# Approximate values from a learned model for materials that may not exist (not first-principles results)

According to ML-DFT (PBEsol), a neutral N vacancy in ScHfN2 [R-3m] (N-rich) has a formation energy of 4.38 eV.